Surrogate-model predictions

InSb(110) covered by ScPd3(110) | estimated r²SCAN+rVV10 (remark: this method failed a lab check: work of separation) | work of separation: 2.27 J/m²
In(001) covered by NbAs(101) | estimated r²SCAN+rVV10 | work of separation: 1.91 J/m²
Ge(110) covered by ZrSi2(010) | estimated r²SCAN+rVV10 (remark: this method failed a lab check: work of separation) | work of separation: 2.5 J/m²
Cu2CdGeTe4(110) covered by MnBi(10-10) | estimated r²SCAN+rVV10 (remark: this method failed a lab check: work of separation) | work of separation: 0.95 J/m²